# Values estimated by a neural network for possibly hypothetical materials (not first-principles results)

ML-HSE06 + SOC predicts that an In$_{0.25}$Ga$_{0.75}$P$_{0.9375}$Sb$_{0.0625}$/InAlAs (In content 56.25%) heterostructure, strained to InAs (001) (remark: this method failed a lab check) has a hole barrier from the first layer into the second of 0.3 eV. ML-HSE06 + SOC predicts that a ZnCdSe (Zn content 43.75%)/In$_{0.125}$Al$_{0.625}$Ga$_{0.25}$As$_{0.5}$Sb$_{0.5}$ heterostructure, strained to GaAs (001) (remark: this method failed a lab check) has a hole barrier from the first layer into the second of -1.2 eV. ML-HSE06 + SOC gives a GaAs$_{0.375}$P$_{0.5}$Sb$_{0.125}$/AlP heterostructure, strained to GaAs (001) (remark: this method failed a lab check) a hole barrier from the first layer into the second of 0.9 eV. ML-HSE06 + SOC predicts that an Al$_{0.25}$Ga$_{0.75}$As$_{0.625}$P$_{0.375}$/Ge heterostructure, strained to Al$_{0.1875}$Ga$_{0.8125}$As$_{0.125}$P$_{0.875}$ (001) (remark: this method failed a lab check) has a hole barrier from the first layer into the second of -1.0 eV. ML-HSE06 + SOC predicts that an InGaN (In content 12.5%)/AlN heterostructure, strained to AlN (0001) (remark: this method failed a lab check) has a hole barrier from the first layer into the second of 1.1 eV. ML-HSE06 + SOC gives a GaSb/In$_{0.6875}$Al$_{0.3125}$As$_{0.5}$Sb$_{0.5}$ heterostructure, strained to In$_{0.9375}$Al$_{0.0625}$As (001) (remark: this method failed a lab check) a hole barrier from the first layer into the second of 0.3 eV. ML-HSE06 + SOC gives Al0.6875Ga0.3125As0.25P0.625Sb0.125/InP on In0.0625Al0.9375P(001) (remark: this method failed a lab check) a hole barrier from the first layer into the second of -0.1 eV. ML-HSE06 + SOC gives Al0.125Ga0.875N/GaP on In0.1Ga0.9N(0001) (remark: this method failed a lab check) a hole barrier from the first layer into the second of -0.7 eV. ML-HSE06 + SOC predicts that In0.5Al0.1875Ga0.3125As/In0.875Ga0.125As0.125P0.875 on InAs(001) (remark: this method failed a lab check) has a hole barrier from the first layer into the second of 0.2 eV. ML-HSE06 + SOC predicts that an In$_{0.1875}$Al$_{0.125}$Ga$_{0.6875}$As/Al$_{0.125}$Ga$_{0.875}$As$_{0.125}$Sb$_{0.875}$ heterostructure, strained to In$_{0.125}$Al$_{0.875}$Sb (001) (remark: this method failed a lab check) has a hole barrier from the first layer into the second of -0.2 eV. ML-HSE06 + SOC predicts that a MgTe/Hg$_{0.375}$Cd$_{0.625}$S$_{0.25}$Te$_{0.75}$ heterostructure, strained to CdTe (001) (remark: this method failed a lab check) has a hole barrier from the first layer into the second of -0.7 eV. ML-HSE06 + SOC predicts that a GaAsSb (Sb content 12.5%)/InGaP (In content 68.75%) heterostructure, strained to InAs (001) (remark: this method failed a lab check) has a hole barrier from the first layer into the second of 0.5 eV.